Calculated results with some random noise added

According to approximate HSE06, the C_O-Ta_Hf complex in monoclinic HfO2 (P21/c) has an energy of the +4/+3 transition above the valence band top of 2.85 eV.